Estimates from a network trained on simulations for real and hypothetical materials

When the (10-11) surface of ZrAl4Ni3O8 (R-3c) is calculated with an ML model of the study of adsorption in HSE06+D4 (starting from r2SCAN's structures), the S adsorption energy (HSE06+D4) is -1.98 eV.

When V₃Zn₂NaO₁₀ (P1̄, no. 2) is calculated with ML-r2SCAN meta-GGA, the ΔHf is -2.31 eV atom⁻¹.

We ran ML-r2SCAN+rVV10 with HSE06 band edges on V₅Si₃(100)/ZnSnSb₂(100) (remark: this method failed a lab check) and found that its n-type barrier height is 0.35 eV.

When the Ge₀.₆₅₆₂₅Si₀.₃₄₃₇₅–In₀.₀₆₂₅Al₀.₄₃₇₅Ga₀.₅As heterointerface, (001) orientation, at the in-plane lattice constant of In₀.₂₅Al₀.₇₅As is calculated with ML-HSE06+SOC (remark: this method failed a lab check), the conduction band lineup (In₀.₀₆₂₅Al₀.₄₃₇₅Ga₀.₅As measured from Si₀.₃₄₃₇₅Ge₀.₆₅₆₂₅) is 0.44 eV.

We ran ML-r2SCAN meta-GGA on Sr₃CTe (P4̄m2, no. 115) and found that its predicted bandgap energy is 0.00 eV.

When HfHgS₂ (Pmm2, no. 25) is calculated with ML-r2SCAN meta-GGA, the shear modulus μ is 16.7 GPa.

We ran ML-r2SCAN+rVV10 with HSE06 band edges on Ag on Sn's site in Ag2SnS2Se (Cmc21) (in the growth that favours it most) (remark: further charges may be stable) and found that its formation energy ΔEf with the Fermi level at the center of the bandgap is 1.44 eV.

We ran ML-r2SCAN+rVV10 on ZnCsFH₂ (Pnma, no. 62) and found that its bulk modulus K is 20.8 GPa.

We ran ML-r2SCAN meta-GGA on Ca₉Cu₆Ge₉Rh₂₅ (P3̄, no. 147) (remark: without LO-TO splitting) and found that its ω_max(Γ) is 301 cm-1.

We ran ML-HSEsol on CdBe₇Ge₈Sb₁₆ (I4̄, no. 82) and found that its predicted bandgap energy is 0.53 eV.

When SnIn₄MnS₄ (P1, no. 1) is calculated with ML-r2SCAN meta-GGA, the shear modulus μ is 12.9 GPa.

We ran ML-r2SCAN with HSE06's shift on a-Ge₀.₃₅As₀.₂₉Se₀.₃₆ (remark: a learned potential made the glass; this method failed a lab check) and found that its predicted Tauc gap is 0.88 eV.

When a-Ti₀.₈P₀.₂O₂.₁ is calculated with ML-r2SCAN+rVV10 (remark: a learned potential made the glass), the mass density ρm is 3.51 g/cm^3.

We ran ML-r2SCAN meta-GGA on ZrN on AlGaAs2(110) and found that its γ_int is 1.54 J m⁻².

We ran ML-HSE06 hybrid DFT on Lu2O2Se (P-3m1) and found that its predicted bandgap energy is 3.02 eV.

When Co(0001) on Ta2O5(110) (B-type pentoxide structure) is calculated with ML-r2SCAN+rVV10 with HSE06 band edges, the n-type barrier height is 1.75 eV.